| formula | theory | remark | ΔE_form [eV atom⁻¹] |
|---|---|---|---|
| amorphous Si48Ta28Te24 oxide | ML-r2SCAN+rVV10 | a learned potential made the glass | -2.53 |
| amorphous 39.9La2O3–32.2SiO2–28PbO (mol%) | ML-r2SCAN+rVV10 | a learned potential made the glass | -3.19 |